Estimates for ideal, clean interfaces

When a film of Co2MnSi(110) [Fm-3m] on LaRh(010) [Cmcm] is calculated with surrogate r2SCAN+rVV10, the work of interfacial separation is 2.53 J m-2.
When a film of AcH2(111) [Fm-3m] on Nb3Au(111) [Pm-3n] is calculated with surrogate r2SCAN+rVV10, the work of interfacial separation is 2.63 J m-2.
When Fm-3m YH2(111) on R-3m LaCuO2(01-12) is calculated with surrogate r2SCAN+rVV10 (remark: this method failed a lab check: work of separation), the work of interfacial separation is 1.28 J m-2.
When I4/mcm Fe2B(101) on Pm-3n V3Sb(100) is calculated with surrogate r2SCAN+rVV10, the work of interfacial separation is 4.01 J m-2.
When a film of Pd2Ge(10-10) [P-62m] on IrO2(110) [P4_2/mnm] is calculated with surrogate r2SCAN+rVV10, the work of interfacial separation is 2.26 J m-2.
We ran surrogate r2SCAN+rVV10 on Sn(100) on MgTiO3(0001) (ilmenite structure) (remark: this method failed a lab check: a work of adhesion's change between two substrates) and found that its work of separation (WoS) is 0.56 J m-2.
When C2/m NbAs2(20-1) on I4/mmm Bi2O2Te(112) is calculated with surrogate r2SCAN+rVV10 (remark: this method failed a lab check: work of separation), the work of interfacial separation is 0.82 J m-2.
When a film of IrO2(100) [P4_2/mnm] on ThIr5(0001) [P6/mmm] is calculated with surrogate r2SCAN+rVV10, the work of interfacial separation is 3.89 J m-2.
When a film of Hf2Ge(101) [I4/mcm] on SrCO3(101) [Pnma] is calculated with surrogate r2SCAN+rVV10 (remark: this method failed a lab check: work of separation), the work of interfacial separation is 1.04 J m-2.
We ran surrogate r2SCAN+rVV10 on Al3Sc(111) on top of B-terminated aluminium diboride-type ScB2(0001) (remark: this method has passed no lab check, and failed one on pairs that react) and found that its work of separation (WoS) is 4.13 J m-2.
When a film of ZnSe2(110) [Pa-3] on RuTe2(110) [Pa-3] is calculated with surrogate r2SCAN+rVV10, the work of interfacial separation is 1.09 J m-2.
When a film of CrN(100) [Fm-3m] on CdZnTe2(100) [P-4m2] [zincblende (110)] is calculated with surrogate r2SCAN+rVV10, the work of interfacial separation is 0.54 J m-2.
When Rh(111) on top of C(0001) (graphite type) is calculated with surrogate r2SCAN+rVV10 (remark: this method failed its lab check), the work of separation (WoS) is 0.83 J m-2.
When a film of Mo(100) [Im-3m] on In4Sn3O12(01-1) [P-1] is calculated with surrogate r2SCAN+rVV10 (remark: this method failed a lab check: work of separation), the work of interfacial separation is 3.16 J m-2.
When P4/nmm BaHBr(001) on Pbcm PbO(100) is calculated with surrogate r2SCAN+rVV10, the work of interfacial separation is 0.19 J m-2.
We ran surrogate r2SCAN+rVV10 on a film of LaCuO3(01-12) [R-3c] on Au(100) [Fm-3m] and found that its work of interfacial separation is 1.61 J m-2.